# Machine-learning estimates (not first-principles results)

ML-r2SCAN run on tetragonal Mg4Al3Ga6Ni10 in P4/mmm, No. 123 finished: formation energy = -0.37 eV/atom